Estimates, from a fitted model

Columns: ML-estimated enthalpy of formation from the elements [eV/atom]; ML-estimated melting point T_m [kelvin]
AuBiO2: -0.79 1286
ReNF₄: -1.7 444
NaCs2TlF6 (space group Fm-3m): -2.7 1062
La₃VO₇: -3.5 2024
Rb2CaCCl8: -1.7 596
Ag₈SiSe₆: -0.23 1076
hexagonal Sc₃Mo (space group P6₃/mmc, no. 194): -0.10 1618
triclinic Ni₇ZnP₈ (space group P1̄, no. 2): -0.47 1193